Predictions of a model fitted to DFT for known or invented materials (not simulated directly):

When MnPd6Sn2 (P-1) is calculated with ML-r2SCAN, the formation energy per atom is -0.46 eV per atom.
We ran ML-r2SCAN on LiPdTi2O4 (C2/m) and found that its plasma energy ħω_p is 2.89 eV.
When the Bi0.5La0.5LuO3/Pb0.5Ca0.5HfO3 interface grown on BaTiSe3(001) is calculated with an ML model of a dielectric-dependent hybrid+SOC (remark: this method failed a lab check), the barrier height for electrons going from the first layer to the second layer is 0.57 eV.
When NdCuSc4Se8 (R3m) is calculated with ML-r2SCAN, the static relative permittivity is 16.3.
We ran ML-r2SCAN on a-SiO2/a-HfO2 (oxide layer: 50% Mg + 50% Ta) (remark: a learned potential made the glass; this method failed a lab check; the HfO2 is largely crystalline) and found that its threshold voltage shift is -0.162 V.
We ran ML-HSE06+SOC on the Hg0.0625Zn0.9375S0.8125Te0.1875/Ga0.625In0.375As interface grown on GaAs(110) (remark: this method failed a lab check) and found that its barrier height for electrons going from the first layer to the second layer is -0.24 eV.
We ran ML-r²SCAN+rVV10 with HSE06 band edges on a P self-interstitial in Cs3K2RbAg3P3 (P2_1/m) (growth conditions giving the lowest defect formation energy) (remark: further charges may be stable) and found that its defect formation energy at mid-gap is 1.37 eV.
We ran ML-r2SCAN on a largely disordered Hf3Ti gate on a-Al2O3 (remark: a learned potential made the glass; this method failed a lab check) and found that its WF_eff is 3.58 eV.
We ran ML-r²SCAN+rVV10 on the (001) surface plane of antimony sesquioxide (Sb2O3) (C2/c) and found that its E_vac − E_VBM is 5.64 eV.
We ran ML-r²SCAN with HSE06 band edges on H-terminated diamond (111) with an YGa6 overlayer (remark: this method failed a lab check) and found that its φBn is 4.66 eV.
We ran ML-RPBE on the (111) K2AcBiTe4 surface (P2/m) and found that its energy of oxygen adsorption with the revised Perdew–Burke–Ernzerhof (RPBE) functional is 1.00 eV.
When Ag vacancy in V3Ga2Ag2Te4O5 (P1) is calculated with ML-HSE06 (remark: further charges may be stable), the trap level Et − Ev (0/−1) is 0.11 eV.
We ran ML-r2SCAN on the (01-15) ordered Ba0.8Sr0.2HfO3 surface (R-3m) and found that its surface energy σ is 1.42 J/m².
When Ru solute in Pd at 600 K is calculated with ML-r2SCAN, the free energy of grain boundary segregation is -0.16 eV.
We ran ML-r2SCAN on the (001) Pr8B7Cl7 surface (P-1) and found that its workfunction is 3.17 eV.
When α-Ga2O3 (0001) with a Ti3Au overlayer is calculated with ML-r²SCAN with HSE06 band edges (remark: this method failed a lab check), the φBn is -0.09 eV.
When amorphous In67Sb28Zr5 oxide is calculated with ML-r²SCAN+rVV10 (remark: a learned potential made the glass), the formation energy per atom (E_form) is -1.85 eV per atom.
When P6/mmm TaB2(0001) on R3c BiFeO3(11-20) is calculated with ML-r²SCAN+rVV10 (remark: this method failed a lab check), the W_sep is 3.94 J/m².
When the (013) VMn2B4 surface (Immm) is calculated with ML-r2SCAN, the surface energy σ is 2.79 J/m².
We ran ML-HSE06+SOC on In0.0625Al0.3125Ga0.625N/Al0.8125Ga0.1875N on ZnO(10−10) (remark: this method failed a lab check) and found that its barrier height for holes going from the first layer to the second layer is 0.27 eV.
When Ga2AsP (001) with a NbCr2 overlayer is calculated with ML-r²SCAN with HSE06 band edges (remark: this method failed a lab check), the φBn is 0.97 eV.
We ran ML-r²SCAN+U and HSE06 on V2MnSiO6 (P1) and found that its electronic part of the relative permittivity (εel) is 4.65.
When BaSrZn2O2S2 (P3m1) is calculated with ML-r2SCAN, the effective mass of a hole (m*h) is 1.36 m_e.
We ran ML-r2SCAN on HfNbN (P-3) and found that its modulus of elasticity in shear is 113 GPa.